A fitted model's guesses for real and hypothetical materials (not first-principles results):

We ran ML-DFT-r2SCAN on amorphous Te0.74Y0.21Ti0.05OxNy (N/(N+O) = 0.15) (remark: a learned potential made the glass) and found that its energy of formation is -1.74 eV per atom.